Estimated by a model fitted to DFT

Formula  Method  Remark  Work of separation [J/m²]
Im-3m W(110) with a Fm-3m Ag(110) overlayer  ML-predicted r2SCAN+rVV10  -  2.85
Pm-3m ScF<sub>3</sub>(110) with a Pm-3n Nb<sub>3</sub>Pt(110) overlayer  ML-predicted r2SCAN+rVV10  this method failed a lab check: work of separation  1.23
P-42<sub>1</sub>m BaS<sub>3</sub>(100) with a P4/nmm BiOI(001) overlayer  ML-predicted r2SCAN+rVV10  -  0.29
P4/mmm BaNb4O6(001) on F-43m ZnSe(110)  ML-predicted r2SCAN+rVV10  this method failed a lab check: work of separation  0.64
Pm-3m UO3(100) on Fm-3m Ba2MgWO6(100)  ML-predicted r2SCAN+rVV10  -  2
film of Cr(110) on Zr-ended CaZrO<sub>3</sub>(010) (orthorhombic perovskite type)  ML-predicted r2SCAN+rVV10  this method failed a lab check: a work of adhesion's change between two substrates  1.91
P6<sub>3</sub>/mmc Mg<sub>3</sub>BN<sub>3</sub>(10-12) with a P-3m1 Ac<sub>2</sub>O<sub>3</sub>(0001) overlayer  ML-predicted r2SCAN+rVV10  -  1.54
R-3m PdCoO<sub>2</sub>(0001) with a Cmcm ZrSi<sub>2</sub>(001) overlayer  ML-predicted r2SCAN+rVV10  -  5.14
C2/c LuNbO<sub>4</sub>(22-1) with a Pm-3n Nb<sub>3</sub>Sn(111) overlayer  ML-predicted r2SCAN+rVV10  this method failed a lab check: work of separation  1.74
P-42<sub>1</sub>c Pd<sub>4</sub>S(001) with a Pm-3n Nb<sub>3</sub>Ge(111) overlayer  ML-predicted r2SCAN+rVV10  -  4.66
I4<sub>1</sub>/a BaMoO<sub>4</sub>(101) with a P6<sub>3</sub>/mmc Ta<sub>2</sub>GaC(0001) overlayer  ML-predicted r2SCAN+rVV10  this method failed a lab check: work of separation  1.14
film of Pb(001) on Sn-ended Ti<sub>2</sub>SnC(0001) (211 MAX type)  ML-predicted r2SCAN+rVV10  this method has passed no lab check, and failed one on pairs that react  1.1
P6/mmm AlB<sub>2</sub>(0001) with a P6<sub>3</sub>/mmc Ti<sub>2</sub>GaN(10-11) overlayer  ML-predicted r2SCAN+rVV10  -  3.79
P4/nmm LaCuOSe(100) with a Fm-3m Co<sub>2</sub>FeAl(110) overlayer  ML-predicted r2SCAN+rVV10  this method failed a lab check: work of separation  1.68
Im-3m W(110) with a Fm-3m YH<sub>2</sub>(111) overlayer  ML-predicted r2SCAN+rVV10  -  2.69
Pnma ZrPtGe(001) with a P6<sub>3</sub>/mmc Pt<sub>2</sub>Si<sub>3</sub>(0001) overlayer  ML-predicted r2SCAN+rVV10  -  3.32